amorphous La-Zr-O-N (cation ratio La:Zr = 90:10, N/(N+O) = 0.5) was studied in ML-r2SCAN (remark: a learned potential made the glass), where its static dielectric constant equals 28.5.
Within ML-r2SCAN, amorphous SiBBaOx (Si:B:Ba = 58:31:11) (remark: a learned potential made the glass) is found to have a static dielectric constant of 5.14.
Within ML-r2SCAN, amorphous Si30Al24Y23B23 oxide (remark: a learned potential made the glass) is found to have a static dielectric constant of 7.9.
amorphous Al74Hf20Ti6 oxide was studied in ML-r2SCAN (remark: a learned potential made the glass), where its static dielectric constant equals 11.6.
amorphous InAlSiOx (In:Al:Si = 64:19:17) was studied in ML-r2SCAN (remark: a learned potential made the glass), where its static dielectric constant equals 12.4.
Within ML-r2SCAN, amorphous Ti-Ta-O-N (cation ratio Ti:Ta = 58:42, N/(N+O) = 0.25) (remark: a learned potential made the glass) is found to have a static dielectric constant of 28.9.
amorphous AlSiZrOx (Al:Si:Zr = 67:18:15) was studied in ML-r2SCAN (remark: a learned potential made the glass), where its static dielectric constant equals 9.4.
Within ML-r2SCAN, amorphous HfTiSrOx (Hf:Ti:Sr = 66:19:15) (remark: a learned potential made the glass) is found to have a static dielectric constant of 18.9.
Within ML-r2SCAN, amorphous Ti37Se43S20 (remark: a learned potential made the glass) is found to have a static dielectric constant of 23.8.
Within ML-r2SCAN, amorphous Zn–Te–S (50 at.% Zn, 14 at.% Te and 36 at.% S) (remark: a learned potential made the glass) is found to have a static dielectric constant of 14.1.
Within ML-r2SCAN, amorphous Si-Zn-O-N (cation ratio Si:Zn = 70:30, N/(N+O) = 0.25) (remark: a learned potential made the glass) is found to have a static dielectric constant of 7.02.
amorphous Si-Al-Ca-O-N (cation ratio Si:Al:Ca = 46:36:18, N/(N+O) = 0.17) was studied in ML-r2SCAN (remark: a learned potential made the glass), where its static dielectric constant equals 7.8.
Within ML-r2SCAN, amorphous SnMgInBOx (Sn:Mg:In:B = 64:15:11:10) (remark: a learned potential made the glass) is found to have a static dielectric constant of 13.6.
Within ML-r2SCAN, amorphous S42Te32Lu26 oxide (remark: a learned potential made the glass) is found to have a static dielectric constant of 10.8.
amorphous Fe–Te–Se (5 at.% Fe, 28 at.% Te and 67 at.% Se) was studied in ML-r2SCAN (remark: a learned potential made the glass), where its static dielectric constant equals 17.2.
Within ML-r2SCAN, amorphous AlYZrOx (Al:Y:Zr = 51:29:20) (remark: a learned potential made the glass) is found to have a static dielectric constant of 14.6.
amorphous TeZrBaSiOx (Te:Zr:Ba:Si = 47:29:16:8) was studied in ML-r2SCAN (remark: a learned potential made the glass), where its static dielectric constant equals 15.8.
Within ML-r2SCAN, amorphous HfLaTiSiOx (Hf:La:Ti:Si = 56:28:12:4) (remark: a learned potential made the glass) is found to have a static dielectric constant of 20.7.
Within ML-r2SCAN, amorphous Zr71N29 at 1.971 g/cm³ (remark: a learned potential made the glass) is found to have a static dielectric constant of 17.6.
amorphous Hf-Sc-Al-O-N (cation ratio Hf:Sc:Al = 68:19:13, N/(N+O) = 0.5) was studied in ML-r2SCAN (remark: a learned potential made the glass), where its static dielectric constant equals 22.7.
amorphous In–Sb–Te–Se (13 at.% In, 42 at.% Sb, 25 at.% Te and 20 at.% Se) was studied in ML-r2SCAN (remark: a learned potential made the glass), where its static dielectric constant equals 40.0.
amorphous WTeOx (W:Te = 65:35) was studied in ML-r2SCAN (remark: a learned potential made the glass), where its static dielectric constant equals 17.6.
Within ML-r2SCAN, amorphous TeGeZnOx (Te:Ge:Zn = 63:32:5) (remark: a learned potential made the glass) is found to have a static dielectric constant of 15.4.
amorphous Co73P20Y7 oxide was studied in ML-r2SCAN (remark: a learned potential made the glass), where its static dielectric constant equals 11.2.